Rough figures, taken from calculations and perturbed at random

{"formula": "cuprite (cuprous oxide)", "case": "Zn incorporated on the Cu sublattice neighboring Cl incorporated on the O sublattice", "xc": "approximate HSE06", "(+/0) level's depth below the conduction band minimum [eV]": 1.6}
{"formula": "HfZrO₄ (HZO)", "sg": "Pc", "case": "W incorporated on the Hf sublattice neighboring Mg incorporated on the Hf sublattice, ordered alloy phase", "xc": "approximate HSE06", "remark": "the host may rearrange around Mg_Hf–W_Hf(+2)", "(2+/+) level's depth below the conduction band minimum [eV]": 5.19}
{"formula": "zinc-blende AlAs", "sg": "F-43m", "case": "Al vacancy", "xc": "approximate HSE06", "remark": "v_Al can rearrange into a lower defect", "(2−/3−) level's depth below the conduction band minimum [eV]": 1.29}
{"formula": "m-hafnium oxide", "case": "Y incorporated on the Hf sublattice neighboring Sc incorporated on the Hf sublattice", "xc": "approximate HSE06", "remark": "the host may rearrange around Sc_Hf–Y_Hf(+2); the host may rearrange around Sc_Hf–Y_Hf(+1)", "(2+/+) level's depth below the conduction band minimum [eV]": 5.27}